Surrogate-model predictions

Calculations on a LaH$_2$ (111) (Fm-3m)/Li$_2$ZrF$_6$ (10-10) (P-31m) stack with surrogate r2SCAN+rVV10 (remark: this method failed a lab check: work of separation) yield an interface separation energy of 0.42 J/m2.

Calculations on a Cu$_3$Au (110) (Pm-3m)/SnSe (100) (Pnma) stack with surrogate r2SCAN+rVV10 (remark: this method failed a lab check: work of separation) yield an interface separation energy of 1.22 J/m2.

With surrogate r2SCAN+rVV10, we obtain for a CaIn$_2$P$_2$ (10-10) (P6$_3$/mmc)/LaOF (100) (P4/nmm) stack an interface separation energy of 0.68 J/m2.

Calculations on a Ra (100) (Im-3m)/AlGaN$_2$ (100) (Pmc2$_1$) [wurtzite (11-20)] stack with surrogate r2SCAN+rVV10 (remark: this method failed a lab check: work of separation) yield an interface separation energy of 1.27 J/m2.

Calculations on a Sr$_2$Sn (100) (Pnma)/YScO$_3$ (110) (Pnma) stack with surrogate r2SCAN+rVV10 yield an interface separation energy of 1.64 J/m2.

Calculations on Pnnm CrB4(001) on P63/mmc InSe(0001) with surrogate r2SCAN+rVV10 (remark: this method failed a lab check: work of separation) yield an interface separation energy of 0.85 J/m2.

Calculations on a Si (111) (Fd-3m)/Ca$_3$AsN (100) (Pnma) stack with surrogate r2SCAN+rVV10 yield an interface separation energy of 1.35 J/m2.

Calculations on a CaAg (111) (Cmcm)/AlInAs$_2$ (100) (P-4m2) [zincblende (110)] stack with surrogate r2SCAN+rVV10 (remark: this method failed a lab check: work of separation) yield an interface separation energy of 1.29 J/m2.

With surrogate r2SCAN+rVV10, we obtain for a NbIr$_3$ (110) (Pm-3m)/Cd (10-10) (P6$_3$/mmc) stack an interface separation energy of 3.56 J/m2.

With surrogate r2SCAN+rVV10, we obtain for I4/mmm Mn2Au(001) on P6422 TaSi2(10-11) an interface separation energy of 3.6 J/m2.

Calculations on Na(110) on Si-ended V3Si(111) (A15 structure) with surrogate r2SCAN+rVV10 (remark: this method has passed no lab check, and failed one on pairs that react) yield a work of interfacial separation per unit area of 1.27 J/m2.

With surrogate r2SCAN+rVV10, we obtain for a NbSe$_3$ (001) (P2$_1$/m)/PbF$_2$ (111) (Fm-3m) stack (remark: this method failed a lab check: work of separation) an interface separation energy of 0.31 J/m2.

Calculations on a La$_2$TiO$_5$ (001) (Pnma)/InGaSb$_2$ (100) (P-4m2) [zincblende (110)] stack with surrogate r2SCAN+rVV10 yield an interface separation energy of 0.68 J/m2.

Calculations on a WTe$_2$ (001) (Pmn2$_1$)/BeSe (111)A (F-43m) stack with surrogate r2SCAN+rVV10 (remark: this method failed a lab check: work of separation) yield an interface separation energy of 0.43 J/m2.

With surrogate r2SCAN+rVV10, we obtain for a Ta$_3$Al$_2$C (100) (P4$_1$32)/TaC (100) (Fm-3m) stack an interface separation energy of 3.39 J/m2.

With surrogate r2SCAN+rVV10, we obtain for a HfH$_2$ (101) (I4/mmm)/YNi$_2$ (111) (Fd-3m) stack an interface separation energy of 2.46 J/m2.